Surrogate-model predictions

Compound; Method; Remark; Work of separation [J/m^2]
Bi (0001)–rock salt-type NaCl (110) interface; ML-estimated r²SCAN+rVV10; this method failed a lab check: a work of adhesion's change between two substrates; 0.25
P-6m2 WC(10-10) on I41/amd YSi2(001); ML-estimated r²SCAN+rVV10; -; 3.56